Surrogate-model predictions

## monoclinic HfO2, niobium-niobium pair (Nb(Hf)–Nb(Hf))
ML-estimated HSE06 hybrid DFT results
binding energy (positive if they attract) (Fermi level at the conduction band's bottom): -0.09 eV